Formula, Space group, Case, Theory, Remark, Result
cubic perovskite barium cerate(211) slab, -, from the bulk band edges, ML-HSE06, -, ionization potential (IP) 5.72 eV
CrYLa₂S₆, P2₁/c, -, ML-r2SCAN and PBEsol+U, -, ε(0) 21.6
LuCr2Si2, I4/mmm, -, "ML-r2SCAN, quasi-harmonic to first order", -, r2SCAN-calculated average linear thermal expansivity at T = 300 K 10.0 ppm/°C
Cd3Te2Se, Cc, (101) surface, ML-r²SCAN, -, surface energy 0.30 J/m^2
aluminum(110)–palladium diselenide monolayer interface, -, -, ML-r2SCAN+rVV10 with HSE06 band edges, this method failed a lab check, electron Schottky barrier 0.87 eV
"InAlAs (In content 68.75%)/ZnSSe (Se content 81.25%), pseudomorphic on Si₀.₅Ge₀.₅(001)", -, -, ML-HSE06 + spin-orbit coupling, this method failed a lab check, valence band step from ZnS₀.₁₈₇₅Se₀.₈₁₂₅ to In₀.₆₈₇₅Al₀.₃₁₂₅As 1.11 eV
Pb₂CaBa₅O₈, I4̄2m, -, ML-r²SCAN, -, predicted energy band gap 2.09 eV
Pr₃ONSe₂, C2/m, Zr(Pr), ML-r2SCAN with HSE06 band edges, further charges may be stable; 4f levels left out, (1+/0) CTL above the VBM 2.59 eV